Estimated by a model fitted to DFT

We ran surrogate r²SCAN+rVV10 on C15 YNi2(110) covered by cubic HfB12(110) and found that its separation work is 4.96 J m-2.
We ran surrogate r²SCAN+rVV10 on α-Pt2Si(112) covered by cubic V3Sn(110) and found that its separation work is 4.86 J m-2.